# Neural-network predictions

## a-Ge22Si30Se48
ML-HSE results
remark: a learned potential made the glass
predicted Eg excluding tail states: 2.1 eV

## amorphous Ge9Se66S25
ML-HSE results
remark: a learned potential made the glass
predicted Eg excluding tail states: 2.5 eV

## a-As29Ge10Se47S14
ML-HSE results
remark: a learned potential made the glass
predicted Eg excluding tail states: 2.4 eV

## amorphous La75As25 oxide
ML-r²SCAN results
remark: a learned potential made the glass
predicted band gap Eg including band-tail states: 3.8 eV

## a-Si0.57Sr0.43O0.785N0.523
ML-HSE results
remark: a learned potential made the glass
predicted band gap Eg including band-tail states: 3.8 eV

## amorphous Si69Y31 oxynitride with 6% N
ML-r²SCAN results
remark: a learned potential made the glass
predicted band gap Eg including band-tail states: 4.2 eV

## amorphous Ge23As9Te56Se12
ML-r2SCAN+D3 results
remark: a learned potential made the glass
predicted Eg excluding tail states: 1.0 eV

## a-Si0.56Y0.28Sr0.16O1.528N0.115
ML-r²SCAN results
remark: a learned potential made the glass
predicted band gap Eg including band-tail states: 4.0 eV